CuPd(110) on top of Ta₃N₅(011) / ML-r²SCAN+rVV10 with HSE06 band edges / n-type Schottky barrier: 0.33 eV
Sb(0001) on top of YF₃(010) / ML-r²SCAN+rVV10 with HSE06 band edges / n-type Schottky barrier: 3.97 eV
Pd(111) on top of YPO₄(100) / ML-r²SCAN+rVV10 with HSE06 band edges / n-type Schottky barrier: 4.30 eV
Au(001) on top of AlF₃(11−20) / ML-r²SCAN+rVV10 with HSE06 band edges / n-type Schottky barrier: 1.99 eV
Bi(0001) on top of Mg₂SiO₄(100) / ML-r²SCAN+rVV10 with HSE06 band edges / n-type Schottky barrier: 4.04 eV
Fe(110) on top of CaWO₄(112) / ML-r²SCAN+rVV10 with HSE06 band edges / n-type Schottky barrier: 1.21 eV
Cu(111) on top of LiCl(110) / ML-r²SCAN+rVV10 with HSE06 band edges / n-type Schottky barrier: 3.91 eV
Nb(110) on top of CaWO₄(112) / ML-r²SCAN+rVV10 with HSE06 band edges / n-type Schottky barrier: 1.05 eV
CuAu(101) on CaTiO3(001) (orthorhombic perovskite structure) / ML-r²SCAN+rVV10 with HSE06 band edges / n-type Schottky barrier: 0.49 eV
Cu₃Au(111) on top of YF₃(001) / ML-r²SCAN+rVV10 with HSE06 band edges / n-type Schottky barrier: 4.62 eV
In(101) on top of diamond-structured C(110) / ML-r²SCAN+rVV10 with HSE06 band edges / n-type Schottky barrier: 4.10 eV
Rh(001) on ZrO2(001) (baddeleyite structure) / ML-r²SCAN+rVV10 with HSE06 band edges / n-type Schottky barrier: 1.76 eV
Cu(111) on top of HfSiO₄(101) / ML-r²SCAN+rVV10 with HSE06 band edges / n-type Schottky barrier: 3.84 eV
Na(110) on B2O3(01−11) (trigonal boria structure) / ML-r²SCAN+rVV10 with HSE06 band edges / n-type Schottky barrier: 1.56 eV
Cr(110) on top of V₂O₅(001) / ML-r²SCAN+rVV10 with HSE06 band edges / n-type Schottky barrier: 0.34 eV
Ru(0001) on top of NaF(110) / ML-r²SCAN+rVV10 with HSE06 band edges / n-type Schottky barrier: 3.56 eV